# Estimates from a network trained on simulations

Q: What does ML-r2SCAN with hybrid band edges give for a GaN channel with an a-Hf₀.₇Sn₀.₃O₂ dielectric (remark: a learned potential made the glass; this method failed a lab check)?
A: The electron barrier height is 0.6 eV.

Q: What does ML-r2SCAN with hybrid band edges give for amorphous Nb0.7Ga0.3O2.2 on GaN (remark: a learned potential made the glass; this method failed a lab check)?
A: The electron barrier height is 1.0 eV.

Task: estimate the ML-r2SCAN with hybrid band edges result for a Si channel with an a-La₀.₆Mg₀.₄O₁.₃ dielectric (remark: a learned potential made the glass; this method failed a lab check).
Answer: electron barrier height 1.8 eV

Task: estimate the ML-r2SCAN with hybrid band edges result for a 4H-SiC channel with an a-Si₀.₇Al₀.₃O₁.₈₅ dielectric (remark: a learned potential made the glass; this method failed a lab check).
Answer: electron barrier height 2.4 eV

Task: estimate the ML-r2SCAN with hybrid band edges result for a 1L WS₂ channel with an a-Al₀.₉P₀.₁O₁.₆ dielectric (remark: a learned potential made the glass; this method failed a lab check).
Answer: electron barrier height 1.9 eV

Q: What does ML-r2SCAN with hybrid band edges give for a GaAs channel with an a-Ho₀.₅Zr₀.₅O₁.₂₇N₀.₃₂ dielectric (remark: a learned potential made the glass; this method failed a lab check; 4f levels left out)?
A: The electron barrier height is 1.4 eV.

Task: estimate the ML-r2SCAN with hybrid band edges result for a 1L MoS₂ channel with an a-Ga₀.₇La₀.₃O₁.₂₉N₀.₁₄ dielectric (remark: a learned potential made the glass; this method failed a lab check).
Answer: electron barrier height 1.8 eV

Task: estimate the ML-r2SCAN with hybrid band edges result for amorphous Zn0.8Sr0.2O1 on 4H-SiC (remark: a learned potential made the glass; this method failed a lab check).
Answer: electron barrier height -1.6 eV